{"formula": "monoclinic Cu3Se4", "sg": "C2/m", "xc": "ML-r2SCAN", "formation energy with spin-orbit coupling [eV/atom]": -0.13}
{"formula": "monoclinic Ta3HfCu3O11", "sg": "C2/c", "xc": "ML-r2SCAN", "vibrational free energy (1000 K) [meV/atom]": -258}